# Output of a DFT surrogate for materials that may not exist

[ML-r2SCAN+U] O10 P2 Sr1 V2 (Fdd2) (remark: without LO-TO splitting): highest phonon wavenumber at q = 0 (without LO–TO splitting) = 1137 1/cm
[ML-r2SCAN+U] Ca3 Fe1 O8 Si2 (Pmc2₁), (110) facet, from the bulk band edges: E_vac − E_VBM = 4.34 eV
[ML-HSE06 + SOC] junction between InAs₀.₃₁₂₅P₀.₆₈₇₅ and In₀.₄₃₇₅Al₀.₁₈₇₅Ga₀.₃₇₅As₀.₇₅Sb₀.₂₅, coherently strained to (001)-oriented InAs (remark: this method failed a lab check): VBO (InAs₀.₃₁₂₅P₀.₆₈₇₅ − In₀.₄₃₇₅Al₀.₁₈₇₅Ga₀.₃₇₅As₀.₇₅Sb₀.₂₅) = -0.37 eV
[ML-r²SCAN] Au1 F6 Pt1 (P1̄): me* = 7.9 m_0
[ML-r²SCAN] crystalline ZrMoN₂ deposited on a-HfO₂, with 4.5 interfacial O atoms per nm² (remark: a learned potential made the glass; this method failed a lab check): effective work function of the metal on the dielectric = 4.70 eV
[ML-r²SCAN] Br1 Hf2 Sc9 (P6₃/mmc): rigidity modulus = 37.6 GPa
[ML-r2SCAN+rVV10 with HSE06 band edges] Pt(001)/rhombohedral perovskite-type LaAlO₃(101̄4) interface: Schottky barrier to the conduction band = 2.37 eV
[ML-r2SCAN+rVV10 with HSE06 band edges] NbSb₂(201̄) contact to Mg₃Nb₆O₁₁(101̄0), fit 2 (remark: this method failed a lab check): Schottky barrier to the conduction band = 0.57 eV
[an ML model of the study of adsorption in HSE06 (starting from r2SCAN's structures)] Ca3 Ga2 N3 Sb3 Sr3 (P2₁/c), (111̄) facet: Ead of H using HSE06 = -0.42 eV
[ML-r²SCAN] Li2Mn9IrPd6 (Fmm2): bulk modulus K = 116 GPa
[ML-r²SCAN] Ga1 In1 S1 Te3 Zn1 (P1): total (electronic + ionic) dielectric constant = 11.3
[ML-r2SCAN, quasi-harmonic to first order] B2 F1 La1 O4 (Pbca): average linear CTE at 300 K (r2SCAN) = 8.8 ×10⁻⁶ K⁻¹
[ML-r2SCAN+rVV10 with HSE06 band edges] Fe₂B(101) contact to SiO₂(100) [P4₁2₁2] (remark: this method failed a lab check): Schottky barrier to the conduction band = 3.45 eV
[ML-r²SCAN] Cu23 In6 (R3̄): rigidity modulus = 39.1 GPa
[ML-HSE06] CsRb2NiF6 (P21/c): predicted band gap Eg = 3.13 eV
[ML-r2SCAN+rVV10] amorphous Ga2Se75S23 (remark: a learned potential made the glass): Young's modulus = 11.2 GPa